Estimated by a model fitted to DFT

Calculations on a Mo–B defect pair (Mo_Hf–B_Hf) in o-hafnium oxide (Pca2_1) with ML-estimated HSE06 yield a pairing energy for neutral defects (energy released on pairing) of 2.67 eV.